Approximate values: calculated results with some random noise added.

Note that the approximate DFT-r2SCAN ΔEm for 3D migration for Mo migration by the vacancy mechanism in Al (Fm-3m, fcc, on Al's site, paired with a vacancy of Al) is 2.33 eV.
Approximate DFT-HSE06 | phosphorus interstitial migration in fluorite-type calcium fluoride (Fm-3m, No. 225, q=-1) | migration barrier within the (1 1 1) plane | about 0.1 eV
At the approximate DFT-HSE06 level, the migration barrier along [0 0 1] for germanium interstitial migration in zircon-type hafnium silicate (I41/amd, No. 141, q=+4) (remark: r2SCAN's barrier changed by +0.46 eV from the smaller supercell to the larger, so it may not be converged in the cell's size) is about 1.37 eV.
For reference, the approximate DFT-HSE06 ΔEm for 3D migration for lithium interstitial migration in zinc blende ZnTe (F-43m, No. 216, q=+1) is 0.4 eV.
According to approximate DFT-HSE06, the ΔEm for 3D migration for antimony interstitial migration in 3C-silicon carbide (F-43m, No. 216, q=+3) (remark: r2SCAN's barrier changed by -0.59 eV from the smaller supercell to the larger, so it may not be converged in the cell's size; In r2SCAN a form with the displaced host atom further from the guest, or the host further rearranged, lies up to 0.5 eV below the lowest compact form) equals about 3.5 eV.
According to approximate DFT-HSE06, the ΔEm for 3D migration for Cl migration by the interstitial mechanism in GaSb (F-43m, zinc-blende, charge -1) equals 0.94 eV.
Approximate DFT-HSE06 | Y migration by the vacancy mechanism in BN (F-43m, zinc-blende, on B's site, paired with a vacancy of B, charge -3) | ΔEm for 3D migration | 5.3 eV
With approximate DFT-HSE06, the migration barrier along [0 0 1] for zinc interstitial migration in β-silicon nitride (P63/m, No. 176, q=+2) (remark: The lowest form's or the saddle's largest moves, in the smaller cell and then in HSE06, add up to over 0.8 Å, so HSE06's value is less sure) is about 0.47 eV.
Next is the oxygen–vacancy pair moving on the sulfur sublattice in zinc blende ZnS (F-43m, No. 216, q=0), where approximate DFT-r2SCAN puts the ΔEm for 3D migration at about 2.91 eV.
Here the migration barrier along [0 0 1] for the yttrium–vacancy pair moving on the titanium sublattice in rutile titanium dioxide (P42/mnm, No. 136, q=-5) (remark: The guest and the vacancy have formal charges of one sign, so they may repel, and be kept together only by the definition) is given by approximate DFT-HSE06 as about 1.8 eV.
Entry for vanadium interstitial migration in hexagonal lanthana (P-3m1, No. 164, q=+2, unpaired electrons: 3) (remark: The lowest form's or the saddle's largest moves, in the smaller cell and then in HSE06, add up to over 0.8 Å, so HSE06's value is less sure): approximate DFT-r2SCAN migration barrier within the (0 0 1) plane = 1.8 eV.
Approximate DFT-HSE06 ΔEm for 3D migration for zirconium interstitial migration in ordered zinc blende Si0.5Ge0.5 (F-43m, No. 216, q=0, unpaired electrons: 2): about 2.11 eV.
For the migration barrier along [0 0 1] for hafnium interstitial migration in orthorhombic disilicon dinitride oxide (Cmc21, No. 36, q=+2, unpaired electrons: 2), the approximate DFT-r2SCAN value is about 1.3 eV.
Applied to S migration by the interstitial mechanism in ZrO2 (P21/c, monoclinic, charge +2), approximate DFT-r2SCAN gives the migration barrier within the (1 0 0) plane as 2.51 eV.
The table lists the approximate DFT-r2SCAN migration barrier along [0 0 1] for vanadium interstitial migration in β-silicon nitride (P63/m, No. 176, q=+2, unpaired electrons: 3) as 0.80 eV.
Going by approximate DFT-HSE06, the ΔEm for 3D migration for indium interstitial migration in rutile titanium dioxide (P42/mnm, No. 136, q=+3) (remark: In r2SCAN a form with the displaced host atom further from the guest, or the host further rearranged, lies up to 0.5 eV below the lowest compact form) should be about 1.14 eV.
